These calculated values have been blurred a little, so none is exact

Within approximate HSE, the Mg–C complex (Mg_Hf–C_O) in baddeleyite-type hafnium oxide is found to have a trap depth Ec − Et (-2/-4) of 2.09 eV.